ML estimates for real and hypothetical materials (not first-principles results)

trigonal Ta2C (01-11) with a cubic LaS (100) overlayer, coincidence cell 2 | ML-r²SCAN+rVV10 | interfacial contact potential -2.52 eV
Cu3POSe3 (Cm), Mg on Cu's site, in the growth that favours it most | ML-r²SCAN with HSE06 band edges (remark: further charges may be stable) | E_form at the VBM (q = +1) 1.85 eV
Sn3(PO4)2 (C2/c, No. 15) | ML-r2SCAN | universal anisotropic index 2.16
CaPdAl (Pbcm, No. 57) | ML-r2SCAN | reflectivity at 650 nm 61.2 %
Ca11(TiN2)2N6 (P42/mnm, No. 136), at a temperature of 300 K | ML-r2SCAN | volumetric heat capacity at constant volume 2.08 MJ/(m³ K)
Sc4Rh5Cu (P4/mmm, No. 123) | ML-r2SCAN | ε2^inter(2 eV) 13.5
CaVHO2 (P4/mmm) | ML-r2SCAN | E-modulus 244 GPa
ordered Ba0.5Ca0.5SnSe1.5S0.5 (P21, No. 4) | ML-r2SCAN | theoretical density 4.73 g/cm³
Mo2NiGa3 (R-3m, No. 166) | ML-r2SCAN | mean sound velocity vm 3.86 km/s
ZrPtSn (Pnma) | ML-r2SCAN | reflectivity at 550 nm 48.9 %
PAs (P-6m2, No. 187) | ML-r2SCAN | maximum plasma energy ħω_p 1.87 eV
V3ZnPdRu5 (C2/c, No. 15) | ML-r2SCAN | magnetic ordering temperature in the mean-field approximation 68 K
Te2SiS3 (Cmc21, No. 36) | ML-HSE06+D3 | theoretical density 3.57 g/cm³
Ba6AuZn2 (C2/m) | ML-r2SCAN | transverse sound velocity 1.20 km/s
Rb2AgTe2 (Immm, No. 71) | ML-HSE06 | predicted minimum direct band gap 1.07 eV
ordered Hg0.25Zn0.75S (P-43m, No. 215) | ML-DD-r²SCANH with spin-orbit coupling | excess of the smallest direct bandgap over the fundamental bandgap at the DD-r2SCANH level 0.000 eV